Machine-learning estimates, not calculations

[ML-predicted r2SCAN+rVV10] Ta(111)/HfTe₅(010): ideal work of separation = 2.14 J/m²
[ML-predicted r2SCAN+rVV10] Cu(111) on TiC(110) (rock salt structure) (remark: this method has passed no lab check, and failed one on pairs that react): ideal work of separation = 3.57 J/m²
[ML-predicted r2SCAN+rVV10] TiIr₃(111)/Mg₃Sb₂(0001) (remark: this method failed a lab check: work of separation): ideal work of separation = 2.23 J/m²
[ML-predicted r2SCAN+rVV10] cubic TaN(100)/NbO(100): ideal work of separation = 4.11 J/m²
[ML-predicted r2SCAN+rVV10] Nb₃Au(110)/YbIn(110): ideal work of separation = 3.04 J/m²
[ML-predicted r2SCAN+rVV10] Pnnm Pd2B(010) on Fm-3m InTe(110): ideal work of separation = 1.52 J/m²
[ML-predicted r2SCAN+rVV10] NiB(010)/Au(110): ideal work of separation = 2.73 J/m²
[ML-predicted r2SCAN+rVV10] KNbO₃(010)/ZnCr₂O₄(100): ideal work of separation = 1.67 J/m²